Properties predicted by machine learning for materials that may not exist (not calculations)

non-crystalline B/Si-doped Nb$_{2}$O$_{5}$ (6 cation % B and 5 cation % Si) by ML-r2SCAN with HSE06's shift (remark: a learned potential made the glass; this method failed a lab check) => predicted E$_{Tauc}$ 4.18 eV
non-crystalline Si$_{19.3}$P$_{7.3}$Al$_{6.6}$O$_{66.8}$ by ML-r2SCAN with HSE06's shift (remark: a learned potential made the glass; this method failed a lab check) => predicted E$_{Tauc}$ 7.35 eV
non-crystalline (Si$_{0.54}$Zr$_{0.31}$Hf$_{0.15}$)O$_{2}$ by ML-r2SCAN with HSE06's shift (remark: a learned potential made the glass; this method failed a lab check) => predicted E$_{Tauc}$ 5.70 eV
non-crystalline La$_{39.7}$Y$_{2.7}$Hf$_{2.7}$O$_{26.3}$N$_{28.5}$ by ML-r2SCAN with HSE06's shift (remark: a learned potential made the glass; this method failed a lab check) => predicted E$_{Tauc}$ 2.65 eV
amorphous Hf39La35Al26 oxide by ML-r2SCAN with HSE06's shift (remark: a learned potential made the glass; this method failed a lab check) => predicted E$_{Tauc}$ 5.62 eV
non-crystalline Si$_{24.3}$Y$_{6.7}$B$_{4.2}$O$_{64.9}$ by ML-r2SCAN with HSE06's shift (remark: a learned potential made the glass; this method failed a lab check) => predicted E$_{Tauc}$ 6.70 eV
non-crystalline Hf$_{21.7}$Ga$_{6.9}$Si$_{5.9}$O$_{65.5}$ by ML-r2SCAN with HSE06's shift (remark: a learned potential made the glass; this method failed a lab check) => predicted E$_{Tauc}$ 5.50 eV
non-crystalline germanium-boron-tellurium-selenium (62 at.% Ge, 11 at.% B, 16 at.% Te and 11 at.% Se) by ML-r2SCAN with HSE06's shift (remark: a learned potential made the glass; this method failed a lab check) => predicted E$_{Tauc}$ 0.56 eV
non-crystalline P$_{14.1}$Si$_{10.9}$Al$_{7.1}$O$_{67.8}$ by ML-r2SCAN with HSE06's shift (remark: a learned potential made the glass; this method failed a lab check) => predicted E$_{Tauc}$ 7.49 eV
non-crystalline Hf$_{21.3}$Ca$_{8.3}$La$_{3.2}$Nb$_{3.2}$O$_{63.9}$ by ML-r2SCAN with HSE06's shift (remark: a learned potential made the glass; this method failed a lab check) => predicted E$_{Tauc}$ 4.78 eV
non-crystalline Si$_{20.3}$B$_{11.8}$Sr$_{4.8}$O$_{63.1}$ by ML-r2SCAN with HSE06's shift (remark: a learned potential made the glass; this method failed a lab check) => predicted E$_{Tauc}$ 7.06 eV
non-crystalline La$_{15.1}$Si$_{11.7}$Bi$_{10.9}$O$_{62.3}$ by ML-r2SCAN with HSE06's shift (remark: a learned potential made the glass; this method failed a lab check) => predicted E$_{Tauc}$ 3.98 eV